Neural-network predictions for materials that may not exist (not first-principles results)

## Mn4Ni3As4 [P-43m]
ML-PBEsol+SOC results
intrinsic resistivity at 300 K: 58 uOhm cm

## Sr3Pt5 [Cmcm], (Pt_Sr + Sr_Pt) defect complex, charge: 0
ML-r2SCAN meta-GGA results
energy cost of swapping two nearby atoms: 3.79 eV

## Rh(111) contact to 1L-WSSe (S side down)
ML-r2SCAN+rVV10 with HSE06 band edges results
remark: this method failed a lab check
φ_Bn: 0.80 eV

## ordered BaSe0.5S0.5 [R-3m], H_i defect, in the growth environment that most promotes this defect
ML-r2SCAN+rVV10 with HSE06 band edges results
remark: further charges may be stable
defect formation energy at mid-gap: 1.39 eV

## Ag3CuSe2 [I4132], Va_Cu defect, in the growth environment that most promotes this defect
ML-r2SCAN with HSE06 band edges results
remark: further charges may be stable
defect formation energy at mid-gap: 0.32 eV

## SrLa3Cr2Ru2Se12(111) [P1]
ML-r2SCAN meta-GGA results
γ_surf: 0.60 J m⁻²

## AuIn2(111) contact to 1L-Bi2Te3
ML-r2SCAN+rVV10 with HSE06 band edges results
remark: this method failed a lab check
φ_Bn: -0.75 eV

## La3AsO3 [C2/m]
ML-r2SCAN meta-GGA results
static dielectric constant ε_0: 28.8

## rhombohedral YOF(0001) covered by cubic K2SiF6(111)
ML-r2SCAN+rVV10 results
remark: this method failed a lab check
work of separation: 0.24 J m⁻²

## Mn4PbAs2 [P63/mmc]
ML-r2SCAN meta-GGA results
plasma energy: 2.69 eV

## tetragonal Ga2AsP(100) [zincblende (110)] covered by hexagonal Pd2Si(10-10)
ML-r2SCAN+rVV10 results
remark: this method failed a lab check
work of separation: 1.69 J m⁻²

## NbIr3 on Ge(110)
ML-r2SCAN with HSE06 band edges results
remark: this method failed a lab check
φ_Bn: 0.52 eV

## interface of In0.0625Al0.3125Ga0.625P with AlSb0.75As0.25 on a (001) GaAs substrate
ML-HSE06+SOC results
remark: this method failed a lab check
valence band discontinuity ΔE_v (positive if higher in In0.0625Al0.3125Ga0.625P): -0.99 eV

## Pt3Si5P [P-3m1]
ML-r2SCAN meta-GGA results
formation enthalpy: -0.46 eV/atom

## P-62m Yb3Si5(10-10) on Cmc21 Bi2GeO5(110)
ML-r2SCAN+rVV10 with HSE06 band edges results
remark: this method failed a lab check
φ_Bn: 0.28 eV

## BiMg2HgAl5S9 [Cc]
ML-HSE06 hybrid DFT results
predicted band gap E_g: 2.17 eV